Estimates from a network trained on simulations for possibly hypothetical materials (not simulated directly)

* TaNbAl3GaPd4 (C2): ML-DFT-r2SCAN imaginary part of the dielectric function at 633 nm 22.5
* Sn<sub>4</sub>ScSr (Cmcm): ML-DFT-r2SCAN imaginary part of the dielectric function at 633 nm 22.7
* AlCu<sub>2</sub>GeS<sub>4</sub> (I-42m): ML-r²SCAN+rVV10 imaginary part of the dielectric function at 633 nm 3.2
* Sn<sub>3</sub>Sr<sub>12</sub>Ti (P4/mmm): ML-DFT-r2SCAN imaginary part of the dielectric function at 633 nm 12.7
* Sn<sub>5</sub>Ge<sub>2</sub>Pb<sub>5</sub> (P6<sub>3</sub>/mcm): ML-DFT-r2SCAN imaginary part of the dielectric function at 633 nm 25.2
* Sc12Pd11Pt4Au (Pnna): ML-DFT-r2SCAN imaginary part of the dielectric function at 633 nm 10.4
* Y3Ir3Al (C2/m): ML-DFT-r2SCAN imaginary part of the dielectric function at 633 nm 20.4
* Y3IrPd2Sn3 (P-62m): ML-DFT-r2SCAN imaginary part of the dielectric function at 633 nm 18.8
* In<sub>4</sub>Pd<sub>2</sub>Ho<sub>5</sub> (Pbam): ML-DFT-r2SCAN imaginary part of the dielectric function at 633 nm 18.8
* SrGa3AgAs8 (P-31m): ML-DFT-r2SCAN imaginary part of the dielectric function at 633 nm 7.3
* In<sub>4</sub>RuHf (Cmcm): ML-DFT-r2SCAN imaginary part of the dielectric function at 633 nm 25.3
* Mg4Ni3Ga (R-3m): ML-DFT-r2SCAN imaginary part of the dielectric function at 633 nm 15.0
* Al<sub>2</sub>AuHf<sub>6</sub> (P-62m): ML-DFT-r2SCAN imaginary part of the dielectric function at 633 nm 22.5
* IrNiFe<sub>2</sub>Th<sub>6</sub>N<sub>10</sub> (Fmm2): ML-r²SCAN+rVV10 imaginary part of the dielectric function at 633 nm 5.8
* Pt<sub>2</sub>ScB<sub>2</sub> (C2/c): ML-DFT-r2SCAN imaginary part of the dielectric function at 633 nm 16.5
* Sn<sub>2</sub>Ir<sub>3</sub>Sr (Imma): ML-DFT-r2SCAN imaginary part of the dielectric function at 633 nm 14.9
* Zn<sub>9</sub>Rh<sub>2</sub>Sc<sub>3</sub> (Immm): ML-DFT-r2SCAN imaginary part of the dielectric function at 633 nm 15.7
* MgZn2InGe2Pt6 (Cm): ML-DFT-r2SCAN imaginary part of the dielectric function at 633 nm 16.7
* Zr<sub>3</sub>CaSi<sub>18</sub>B<sub>6</sub> (Cmcm): ML-DFT-r2SCAN imaginary part of the dielectric function at 633 nm 18.7
* Pt<sub>2</sub>NbHfSe (Amm2): ML-DFT-r2SCAN imaginary part of the dielectric function at 633 nm 18.3
* Pt<sub>12</sub>Pd<sub>2</sub>Fe<sub>9</sub>Mn (R3): ML-DFT-r2SCAN imaginary part of the dielectric function at 633 nm 30.0
* Rh<sub>3</sub>Ru<sub>5</sub>CuAl<sub>15</sub>Sc<sub>12</sub> (P-62m): ML-DFT-r2SCAN imaginary part of the dielectric function at 633 nm 21.3
* UCuSi (P63/mmc): ML-DFT-r2SCAN imaginary part of the dielectric function at 633 nm 19.8
* Li3YTi3Cu3Pd2 (Cmmm): ML-DFT-r2SCAN imaginary part of the dielectric function at 633 nm 16.2
* Co<sub>9</sub>Fe<sub>9</sub>Ti<sub>4</sub>Sc<sub>2</sub> (C2): ML-DFT-r2SCAN imaginary part of the dielectric function at 633 nm 26.5
* CuZn<sub>2</sub>La<sub>2</sub> (C2/c): ML-DFT-r2SCAN imaginary part of the dielectric function at 633 nm 21.0
* Zr2MoZn (P4/mmm): ML-DFT-r2SCAN imaginary part of the dielectric function at 633 nm 18.0
* MgRh<sub>2</sub>NiS (P4/mmm): ML-DFT-r2SCAN imaginary part of the dielectric function at 633 nm 19.8
* Hf<sub>2</sub>BN (P4/mmm): ML-DFT-r2SCAN imaginary part of the dielectric function at 633 nm 12.1
* V5W2Mo4 (C2/m): ML-DFT-r2SCAN imaginary part of the dielectric function at 633 nm 27.5
* Au<sub>6</sub>Mo<sub>2</sub>Cu<sub>3</sub>CrBa<sub>7</sub> (Pnc2): ML-DFT-r2SCAN imaginary part of the dielectric function at 633 nm 14.1
* NiCaGe (P-6): ML-DFT-r2SCAN imaginary part of the dielectric function at 633 nm 15.0